Formula & Theory & Remark & Total dielectric constant (electronic + ionic) \\
\hline
melt-quenched amorphous Ti$_{0.38}$Ta$_{0.36}$Zr$_{0.26}$O$_{2.18}$ & ML-r2SCAN & a learned potential made the glass & 23.5 \\
amorphous Mo67Ba16Ti17 oxynitride with 50% N & ML-r2SCAN & a learned potential made the glass & 21.6 \\
amorphous Al48Ta41Y11 oxide & ML-r2SCAN & a learned potential made the glass & 13.4 \\
melt-quenched amorphous Ge$_{0.27}$Sb$_{0.28}$Te$_{0.15}$Se$_{0.3}$ & ML-r2SCAN & a learned potential made the glass & 29.5 \\
melt-quenched amorphous Zr$_{0.79}$Ta$_{0.17}$Hf$_{0.04}$O$_{2.085}$ & ML-r2SCAN & a learned potential made the glass & 23.3 \\
melt-quenched amorphous Zn$_{0.74}$Sn$_{0.15}$Mg$_{0.11}$O$_{1.15}$ & ML-r2SCAN & a learned potential made the glass & 12.9 \\
amorphous Si54Ge39B7 oxide & ML-r2SCAN & a learned potential made the glass & 4.39 \\
melt-quenched amorphous Ge$_{0.22}$As$_{0.21}$Te$_{0.5}$Se$_{0.07}$ & ML-r2SCAN & a learned potential made the glass & 20.5 \\